All values below are estimates from a machine-learned model of what the named method would give, not calculations or measurements. Some random noise has been added.

At the surrogate HSE06 level, the neutral-pair binding energy (positive when the pair is more stable than its separate neutral parts) for the nearest-neighbour configuration of Sb occupying one O site and Cd on the Sn sublattice in SnO2 (P42/mnm) is 3.6 eV.
Method: surrogate HSE06; property: neutral binding energy (referenced to the two isolated neutral defects, positive if pairing is favoured); structure: a pair of adjacent defects in β-Ga2O3 comprising the Mo_i defect and the Al_Ga substitutional defect; value: about 0.4 eV.
Q: What is the surrogate HSE06 defect-defect binding energy for vanadium at an interstitial site as a nearest neighbour of one Sr atom in place of a host Ge atom in rutile GeO2 (remark: all defects neutral)? A: 5.7 eV.
The surrogate HSE06 result for the pair binding energy of GeO2 (P42/mnm) with an interstitial Cl atom sitting right next to a single Ti interstitial (remark: all defects neutral) is about 3.7 eV.
The entry for an extra Cr atom between lattice sites and Li substituting for Ga on neighbouring sites in zinc-blende GaAs records the surrogate HSE06 pair stabilization energy (energy saved by combining two neutral defects into a neutral complex) as 2.0 eV.
For the centre in ZnTe (F-43m) resulting from the capture of an extra Hf atom between lattice sites by a vacant Zn site (remark: all defects neutral), we find the surrogate HSE06 pairwise binding energy to be about 4.07 eV.
Next is a complex of an interstitial Nb atom and substitutional vanadium on the Sr site at nearest-neighbour separation in tetragonal SrTiO3, where surrogate HSE06 puts the pair stabilization energy (energy saved by combining two neutral defects into a neutral complex) at 4.4 eV.
The surrogate HSE06 value of the binding energy (drop in energy from two distant neutral defects to one neutral pair) for one Ru atom in place of a host La atom next to one Au atom in an interstitial position in La2O3 is 2.4 eV.
